Estimates from a network trained on simulations for real and hypothetical materials

[ML-r²SCAN+rVV10] amorphous Ag29As12Se59 (remark: a learned potential made the glass): dens. = 5.98 g cm⁻³
[ML-r²SCAN+rVV10] (Lu2O3)0.342(TiO2)0.658 glass (remark: a learned potential made the glass): dens. = 6.79 g cm⁻³
[ML-r2SCAN] Co73Fe11Ge6B10 glass (at.%) (remark: a learned potential made the glass): dens. = 8.47 g cm⁻³
[ML-r²SCAN+rVV10] amorphous Sn56Bi33Mg11 oxide (remark: a learned potential made the glass): dens. = 7.03 g cm⁻³
[ML-r²SCAN+rVV10] amorphous Ag56Zn26Sn11W7 oxide (remark: a learned potential made the glass): dens. = 7.08 g cm⁻³
[ML-r2SCAN] amorphous Co40B16Al38Sc6 (remark: a learned potential made the glass): dens. = 5.35 g cm⁻³
[ML-r2SCAN] amorphous Fe71B14Zr10Hf5 (remark: a learned potential made the glass): dens. = 7.89 g cm⁻³
[ML-r²SCAN+rVV10] amorphous Sb73Te21Y6 oxynitride with 30% N (remark: a learned potential made the glass): dens. = 5.71 g cm⁻³
[ML-r²SCAN+rVV10] amorphous As87La13 oxide (remark: a learned potential made the glass): dens. = 4.44 g cm⁻³
[ML-r2SCAN] W38Mo32Al30 glass (at.%) (remark: a learned potential made the glass): dens. = 11.40 g cm⁻³
[ML-r²SCAN+rVV10] amorphous Hf74Si17Zr9 oxynitride with 6% N (remark: a learned potential made the glass): dens. = 8.01 g cm⁻³
[ML-r²SCAN+rVV10] Hf0.79Al0.21O0.928N0.645 glass (remark: a learned potential made the glass): dens. = 8.93 g cm⁻³
[ML-r²SCAN+rVV10] (ZnO)0.802(In2O3)0.126(Bi2O3)0.054(Ga2O3)0.018 glass (remark: a learned potential made the glass): dens. = 6.29 g cm⁻³
[ML-r²SCAN+rVV10] (Ta2O5)0.571(TiO2)0.319(Nb2O5)0.109 glass (remark: a learned potential made the glass): dens. = 6.54 g cm⁻³
[ML-r²SCAN+rVV10] Ag12As40Se48 glass (at.%) (remark: a learned potential made the glass): dens. = 5.14 g cm⁻³
[ML-r²SCAN+rVV10] (Y2O3)0.83(Al2O3)0.17 glass (remark: a learned potential made the glass): dens. = 4.86 g cm⁻³
[ML-r²SCAN+rVV10] amorphous Nb79Ta21 oxide (remark: a learned potential made the glass): dens. = 4.75 g cm⁻³
[ML-r2SCAN] Fe75Mg6B11C8 glass (at.%) (remark: a learned potential made the glass): dens. = 6.87 g cm⁻³
[ML-r²SCAN+rVV10] amorphous Hf66Ba18Y16 oxynitride with 44% N (remark: a learned potential made the glass): dens. = 8.02 g cm⁻³
[ML-r2SCAN] amorphous Ni83Ta3B3Al11 (remark: a learned potential made the glass): dens. = 8.69 g cm⁻³
[ML-r²SCAN+rVV10] amorphous Ta57Fe43 oxide (remark: a learned potential made the glass): dens. = 6.95 g cm⁻³
[ML-r²SCAN+rVV10] (PbO)0.677(CaO)0.135(GeO2)0.146(B2O3)0.042 glass (remark: a learned potential made the glass): dens. = 7.05 g cm⁻³
[ML-r²SCAN+rVV10] amorphous Al57Ag43 oxide (remark: a learned potential made the glass): dens. = 4.87 g cm⁻³
[ML-r²SCAN+rVV10] (Ta2O5)0.613(PbO)0.258(GeO2)0.129 glass (remark: a learned potential made the glass): dens. = 7.44 g cm⁻³
[ML-r²SCAN+rVV10] (HfO2)0.734(P2O5)0.184(La2O3)0.082 glass (remark: a learned potential made the glass): dens. = 6.68 g cm⁻³
[ML-r²SCAN+rVV10] amorphous As41Sb22In10Se27 (remark: a learned potential made the glass): dens. = 5.40 g cm⁻³
[ML-r²SCAN+rVV10] (ZnO)0.685(GeO2)0.191(Ga2O3)0.079(In2O3)0.045 glass (remark: a learned potential made the glass): dens. = 5.39 g cm⁻³
[ML-r²SCAN+rVV10] Ga36Sn24Se40 glass (at.%) (remark: a learned potential made the glass): dens. = 5.28 g cm⁻³
[ML-r2SCAN] W54Al10B22N14 glass (at.%) (remark: a learned potential made the glass): dens. = 13.95 g cm⁻³
[ML-r2SCAN] Fe78Ti10P12 glass (at.%) (remark: a learned potential made the glass): dens. = 6.99 g cm⁻³
[ML-r²SCAN+rVV10] Si5As21Se56S18 glass (at.%) (remark: a learned potential made the glass): dens. = 3.81 g cm⁻³
[ML-r²SCAN+rVV10] (Al2O3)0.235(HfO2)0.432(SiO2)0.247(TiO2)0.086 glass (remark: a learned potential made the glass): dens. = 5.45 g cm⁻³